Approximate values from a learned model for known or invented materials.

[ML-r2SCAN with HSE06 band edges] VRh on InP(001) (remark: this method failed a lab check): φBn = 0.37 eV
[ML-r2SCAN with HSE06 band edges] Au3In deposited on 4H-SiC(000-1) (remark: this method failed a lab check): φBn = 2.26 eV
[ML-r2SCAN with HSE06 band edges] Yb3Si5 deposited on 6H-SiC(0001) (remark: this method failed a lab check): φBn = 0.94 eV
[ML-r2SCAN with HSE06 band edges] ScNi2 deposited on SiGe(100) (remark: this method failed a lab check): φBn = 0.42 eV
[ML-r2SCAN with HSE06 band edges] Nb3Os deposited on diamond(100) (remark: this method failed a lab check): φBn = 3.97 eV
[ML-r2SCAN with HSE06 band edges] Hf5Si3 deposited on Si(111), with N segregated at the interface (remark: this method failed a lab check): φBn = 0.47 eV
[ML-r2SCAN with HSE06 band edges] CaAu5 deposited on GaN(000-1) (remark: this method failed a lab check): φBn = 0.74 eV
[ML-r2SCAN with HSE06 band edges] NbN on Si(001) (remark: this method failed a lab check): φBn = 0.61 eV
[ML-r2SCAN with HSE06 band edges] Pd3Sn deposited on AlGaN2(0001) (remark: this method failed a lab check): φBn = 1.90 eV
[ML-r2SCAN with HSE06 band edges] Ni3B deposited on InGaAs2(001) (remark: this method failed a lab check): φBn = 0.03 eV
[ML-r2SCAN with HSE06 band edges] RhGe deposited on diamond(100) (remark: this method failed a lab check): φBn = 4.62 eV
[ML-r2SCAN with HSE06 band edges] VIr3 deposited on AlGaSb2(110) (remark: this method failed a lab check): φBn = 0.46 eV